Estimates for ideal, clean interfaces

Within ML-r2SCAN+rVV10, the Nb(110)/GaSb(100) interface (remark: this method failed a lab check: work of separation) is found to have an interface separation energy of 2.55 J/m².

P-3m1 Ti2O(10-10) on Pnnm CuSe2(010) was studied in ML-r2SCAN+rVV10, where its interface separation energy equals 4.45 J/m².

Within ML-r2SCAN+rVV10, Pmmn RuB2(100) on Pm-3m Ca3PN(110) (remark: this method failed a lab check: work of separation) is found to have an interface separation energy of 1.39 J/m².

a Sc(0001) coating on C54-structured TiSi2(010) was studied in ML-r2SCAN+rVV10 (remark: this method has passed no lab check, and failed one on pairs that react), where its work of interfacial separation per unit area equals 3.36 J/m².

the Sb2Te3(0001)/cubic CdS(111)A interface was studied in ML-r2SCAN+rVV10, where its interface separation energy equals 0.32 J/m².

Within ML-r2SCAN+rVV10, the Y3Ge5(010)/TiAl(001) interface is found to have an interface separation energy of 3.17 J/m².

Within ML-r2SCAN+rVV10, the ThP(100)/AlP(100) interface (remark: this method failed a lab check: work of separation) is found to have an interface separation energy of 1.36 J/m².

Im-3m W(100) on Pm-3m NdCd(111) was studied in ML-r2SCAN+rVV10, where its interface separation energy equals 3.41 J/m².

Within ML-r2SCAN+rVV10, Pnnm PtGe2(101) on P42/mnm CoGa3(001) is found to have an interface separation energy of 2.64 J/m².

the BiAlO3(11-20)/ZnPtF6(01-12) interface was studied in ML-r2SCAN+rVV10, where its interface separation energy equals 1.51 J/m².

Within ML-r2SCAN+rVV10, the CdSnAs2(110)/Rb2Te(110) interface is found to have an interface separation energy of 0.49 J/m².

the Sr3SnO(110)/FeCo(110) interface was studied in ML-r2SCAN+rVV10, where its interface separation energy equals 1.49 J/m².

P-6m2 MoC(10-10) on P42/nmc ZrO2(100) was studied in ML-r2SCAN+rVV10 (remark: this method failed a lab check: work of separation), where its interface separation energy equals 1.38 J/m².

the β-W(100)/TaO2(100) interface was studied in ML-r2SCAN+rVV10, where its interface separation energy equals 2.69 J/m².

Within ML-r2SCAN+rVV10, Pm-3m HoRh(110) on P21/m PbTi3O7(100) (remark: this method failed a lab check: work of separation) is found to have an interface separation energy of 1.72 J/m².

Within ML-r2SCAN+rVV10, the monoclinic MoO2(010)/Na3P(0001) interface (remark: this method failed a lab check: work of separation) is found to have an interface separation energy of 0.91 J/m².